Estimated by a model fitted to DFT

We ran estimated HSE06 on Nb at a Hf site next to Y replacing a Hf atom in polar orthorhombic HfO2 (remark: shallow levels aren't counted) and found that its transition level for 0/-1 relative to the VBM is 4 eV.
When Hf on Mo's site next to P on S's site in bulk 2H-MoS2 is calculated with ML-predicted HSE06 (remark: shallow levels aren't counted), the transition level above valence band (-1/-2) is 0.76 eV.
When the Ba_Zr substitutional defect and substitutional La on the Zr site on neighbouring sites in monoclinic ZrO2 is calculated with surrogate HSE06, the energy lowering upon pairing, Ba_Zr(-2) + La_Zr(-1) → Ba_Zr–La_Zr(-3) is -0.09 eV.
When the Ga-on-N substitution directly beside a single Mo atom replacing Al in wurtzite AlN is calculated with surrogate HSE06 (remark: shallow levels aren't counted), the ε(+5/+4) − E_V is 0.15 eV.
When the Fe_Ge-V_Ge pair in quartz-type GeO2 is calculated with ML-predicted HSE06 (remark: shallow levels aren't counted), the transition level above valence band (+1/0) is 1.31 eV.
When Mo at a site normally held by Ga as a nearest neighbour of a single Li interstitial in wurtzite GaN (P63mc) is calculated with surrogate HSE06 (remark: shallow levels aren't counted), the transition level for +2/+1 relative to the VBM is 1.98 eV.
When Pd interstitial with charge +3 in TiO2 (P42/mnm) (rutile) is calculated with surrogate HSE06, the migration barrier is 0.97 eV.
When Mo_i(+1) in In2O3 (bixbyite) is calculated with ML-HSE06, the migration enthalpy is 1.63 eV.
When N on O's site next to P on Be's site in wurtzite BeO is calculated with ML-HSE06, the energy gain upon N_O(-1) + P_Be(-3) → N_O–P_Be(-4) is -0.83 eV.
We ran estimated r2SCAN on Se_i carrying total charge 0 in Si2N2O (orthorhombic) and found that its migration enthalpy is 0.64 eV.
We ran surrogate HSE06 on a nearest-neighbor pair of a Li atom occupying a Cu site and C on the Cu site in Cu2O (Pn-3m) and found that its pair binding energy at total charge -1 is 0.26 eV.
We ran ML-estimated HSE06 on the Nb_Al substitutional defect paired with Cl occupying one O site at nearest-neighbour distance in alpha-Al2O3 (R-3c) (remark: shallow levels aren't counted) and found that its transition level above valence band (-1/-2) is 7.88 eV.
We ran ML-r2SCAN on interstitial cobalt diffusion in SiC (P63mc) (4H, charge +1) and found that its long-range migration barrier is 2.21 eV.
We ran estimated HSE06 on the 1NN complex of the Fe_In substitutional defect with C at a site normally held by As in CuAu-I ordered InGaAs2 (P-4m2) (an ordered alloy) (remark: shallow levels aren't counted) and found that its location of ε(0/-1) above the valence band edge is 0.03 eV.
When C on B's site next to Ta on B's site in h-BN (P63/mmc) is calculated with ML-predicted HSE06 (remark: shallow levels aren't counted), the -1/-2 level, VBM-referenced is 5.37 eV.
We ran ML-HSE06 on a Cu interstitial beside C on the O site in beta-Ga2O3 (C2/m) (remark: shallow levels aren't counted) and found that its location of ε(+3/+2) above the valence band edge is 1.9 eV.